Approximate values: calculated results with some random noise added.

System: a complex of a S-for-O substitution and a Zr-for-Hf substitution in monoclinic HfO2 (P2_1/c); functional: approximate PBE0; binding energy Eb for S_{O}[+4] + Zr_{Hf}[0] -> (S_{O}-Zr_{Hf})[+4] (energy cost of separating the pair): -0.34 eV.
Note on a complex of a C-for-S substitution and a N-for-S substitution in 2H-WS2 (remark: C_S–N_S(-2) has its parts in two layers): (-1/-2) defect level above the top of the valence band with approximate HSE06 hybrid DFT is 0.63 eV.
We consider substitutional C on Ge or Si sites at the Si0.5Ge0.5/Si(110) interface (2D concentration of 1.19×10¹⁴ atoms per cm²) (remark: the alloy is an ordered stand-in), for which the approximate r2SCAN meta-GGA site energy inside Si0.5Ge0.5 with respect to that inside Si is -0.06 eV.
The electron injection barrier that approximate r2SCAN with HSE06 band edges assigns to the Pt2Sn3/AlN(0001) metal-semiconductor junction (remark: this method failed its lab check) is about 2.81 eV.
Q: What is the approximate HSE06 hybrid DFT metastable (0/-1) defect level above the top of the valence band for a complex of a Hf-for-Y substitution and an O self-interstitial in bixbyite Y2O3? A: about 1.48 eV.
For a system consisting of Cu_i at the Al0.25Ga0.75As/GaAs(001) heterointerface (2D concentration of 0.78×10¹⁴ atoms per cm²), the approximate r2SCAN meta-GGA energy to transfer the dopant from the Al0.25Ga0.75As interior to the interface is about 0.02 eV.
Evaluating the Em (3D, upper bound) for migration of the H interstitial in hexagonal La2O3 (P-3m1, 1- charge state) with approximate r2SCAN meta-GGA gives 1.6 eV.
For the binding energy Eb for Y_{Ca}[+1] + V_{F}[-1] -> (Y_{Ca}-V_{F})[0] (energy cost of separating the pair) of a complex of an Y-for-Ca substitution and a F vacancy in cubic CaF2 (Fm-3m), approximate PBE0 yields 1.31 eV.
Note that the approximate r2SCAN meta-GGA rigid work of separation for crystalline Cu on amorphous HfO2 with 7 O/nm² between them (remark: a learned potential made the glass) is 2.16 J m⁻².
System: migration of the Mo interstitial in rhombohedral TaLiO3 (R3c, 6+ charge state) (remark: In r2SCAN the search met a form with two or more host atoms on other elements' sites, 2.7 eV under the path's top; The lowest form's or the saddle's largest moves, in the smaller cell and then in HSE06, add up to over 0.8 Å, so HSE06's value is less sure); functional: approximate r2SCAN meta-GGA; Em (3D, upper bound): about 5.0 eV.
